Estimates for ideal, clean interfaces

Crystal, Method, Remark, Work of interfacial separation [J/m2]
Cmcm ZrSi2(001) on P-3m1 BaMg2Bi2(10-11), estimated r2SCAN+rVV10, this method failed a lab check: work of separation, 0.9
TiSi(110) (Pnma)/RbO(001) (Immm) interface, estimated r2SCAN+rVV10, this method failed a lab check: work of separation, 0.4